Machine-learning estimates, not calculations

ML-estimated r2SCAN+rVV10 predicts that the interface between Cu$_{3}$Au(111) and MgF$_{2}$(100) (remark: this method failed a lab check: a work of adhesion's change between two substrates) has a work of separation (WoS) of 0.42 J m⁻². ML-estimated r2SCAN+rVV10 predicts that TaB$_{2}$(10-11) deposited on TlF$_{3}$(010) (remark: this method failed a lab check: work of separation) has a work of interfacial separation of 2.54 J m⁻². ML-estimated r2SCAN+rVV10 gives Pb(100) deposited on cubic SrZrO$_{3}$(110) (remark: this method failed a lab check: work of separation) a work of interfacial separation of 0.51 J m⁻². ML-estimated r2SCAN+rVV10 predicts that V$_{2}$GaC(0001) deposited on BaCu$_{4}$S$_{3}$(010) (remark: this method failed a lab check: work of separation) has a work of interfacial separation of 2.49 J m⁻². ML-estimated r2SCAN+rVV10 gives TaO$_{2}$(100) deposited on Ag$_{3}$AsS$_{4}$(010) (remark: this method failed a lab check: work of separation) a work of interfacial separation of 0.98 J m⁻². ML-estimated r2SCAN+rVV10 predicts that TaSe$_{3}$(10-1) deposited on TiS$_{2}$(0001) (remark: this method failed a lab check: work of separation) has a work of interfacial separation of 0.26 J m⁻². ML-estimated r2SCAN+rVV10 predicts that Fdd2 Y3Ge5(011) on I4/mmm ZrH2(101) has a work of interfacial separation of 1.97 J m⁻². ML-estimated r2SCAN+rVV10 gives Fm-3m Au(111) on R-3m CuGaO2(01-12) (remark: this method failed a lab check: work of separation) a work of interfacial separation of 1 J m⁻². ML-estimated r2SCAN+rVV10 gives CoGa(110) deposited on SnTe(110) (remark: this method failed a lab check: work of separation) a work of interfacial separation of 0.99 J m⁻². ML-estimated r2SCAN+rVV10 gives Bi$_{2}$Al$_{4}$O$_{9}$(001) deposited on Ge(100) a work of interfacial separation of 0.81 J m⁻². ML-estimated r2SCAN+rVV10 predicts that Pm-3m SrHg(110) on F-43m CdS(110) (remark: this method failed a lab check: work of separation) has a work of interfacial separation of 1.48 J m⁻². ML-estimated r2SCAN+rVV10 gives PrHg(100) deposited on ZrRu(100) a work of interfacial separation of 3.74 J m⁻². ML-estimated r2SCAN+rVV10 predicts that VH$_{2}$(111) deposited on AlSb(111)A (remark: this method failed a lab check: work of separation) has a work of interfacial separation of 0.84 J m⁻². ML-estimated r2SCAN+rVV10 gives Tl(0001) on Ta-ended Ta2B(001) (CuAl2 structure) (remark: this method has passed no lab check, and failed one on pairs that react) a work of separation (WoS) of 2.09 J m⁻². ML-estimated r2SCAN+rVV10 gives P63/mmc Pt2Si3(0001) on Pm-3m TiRu(111) a work of interfacial separation of 5.2 J m⁻². ML-estimated r2SCAN+rVV10 gives Nb$_{2}$Se(001) deposited on HgCdO$_{2}$(11-1) (remark: this method failed a lab check: work of separation) a work of interfacial separation of 1.19 J m⁻².